Neither calculated nor measured, every value below is a machine-learned model's estimate of what the named method would find. Some random noise has been added.

The short answer is that the surrogate HSE06 hybrid DFT association energy (energy cost of separating the pair) for neutral pair from neutral constituents for O on Si's site next to Ta on Si's site in diamond cubic Si (Fd-3m) is about 2.3 eV.
Turning to the niobium(110)/lanthanum oxide (0001) boundary decorated with O at 5.3 atoms per nm² (remark: not checked against measurements), the surrogate r2SCAN meta-GGA relaxed separation work (lower of the values for leaving the impurity on the film or on the substrate) amounts to 1.25 J/m².
Modelling platinum in an interstitial position next to a substitutional chromium impurity at the silicon site in zircon-type ZrSiO4 with surrogate HSE06 hybrid DFT, one finds that the binding energy (positive if they attract) (between neutral defects) is 5.05 eV.
Result for the B-W pair (B_i–W_i) in cubic Sc2O3 (Ia-3), surrogate HSE06 hybrid DFT level, binding energy (positive if they attract) (between neutral defects): 0.7 eV.
The total vacancy-dopant binding energy obtained with surrogate HSE06 hybrid DFT for a dopant-vacancy complex of composition In2Bi2V in diamond-cubic Ge (remark: all defects neutral) is about 5.0 eV.
For an overlayer of titanium nitride (001) on tungsten carbide-type tantalum nitride (10-10) with 1/2 ML of H at the buried interface (remark: not checked against measurements), we find the surrogate r2SCAN meta-GGA work of separation (relaxed, with the impurity staying on whichever surface gives the lower energy) to be 0.2 J/m².
Entry for iron at the gallium position neighboring selenium at the oxygen position in monoclinic Ga₂O₃: surrogate HSE06 hybrid DFT binding energy (neutral defects, positive = bound) = about 0.18 eV.
Applied to the iron(110)-on-PdCoO2(01-12) interface carrying Mg at a dose of 9.3e14 cm^-2 (remark: this method has passed no lab check, and failed one on pairs that react), surrogate r2SCAN+rVV10 gives the relaxed work of separation (cost per unit area of detaching the film, with the impurity on the more favourable face) as 2.7 J/m².
For a system consisting of the tungsten(110)/titanium carbide (110) junction incorporating F at an areal density of 3.2 nm^-2 (remark: not checked against measurements), the surrogate r2SCAN meta-GGA film-substrate work of separation (including relaxation, with the impurity remaining on the surface where it is more stable) is 2.9 J/m².
The pair binding energy for neutral defects (positive = bound) that surrogate HSE06 hybrid DFT assigns to Fe on W's site next to interstitial Na in 2H-WS2 (P63/mmc) is 1.38 eV.
For a system consisting of the iridium(111)-on-titanium nitride (110) interface carrying F at a dose of 6.3e14 cm^-2 (remark: not checked against measurements), the surrogate r2SCAN meta-GGA separation energy per unit area (after relaxation, impurity kept on the side that minimizes the energy) is 0.11 J/m².
Based on surrogate r2SCAN meta-GGA, the dopant segregation energy (positive if the dopant prefers the semiconductor interior to every interface site) for N at an interstitial site at the plane of contact between barium monogermanide and silicon(111) (remark: an idealized interface) is estimated at -1.7 eV.
The binding energy (positive if they attract) (between neutral defects) obtained with surrogate HSE06 hybrid DFT for a Sb–Au defect pair (Sb_Ge–Au_i) in α-germanium is 0.16 eV.
Method: surrogate HSE06 hybrid DFT; property: attachment energy (one extra neutral interstitial joining a neutral cluster, positive if bound); structure: the complex formed when F at an interstitial site joins the Ga4V cluster in diamond-cubic Ge (Fd-3m); value: about 2.82 eV.
